Estimated by a model fitted to DFT

BaO (100) (Fm-3m)/RbF (100) (Fm-3m); ML-predicted r2SCAN+rVV10; work of separation: 0.7 J/m²
Fm-3m Pb(111) on C2/m ZnV2O6(10-1); ML-predicted r2SCAN+rVV10 (remark: this method failed a lab check: work of separation); work of separation: 0.54 J/m²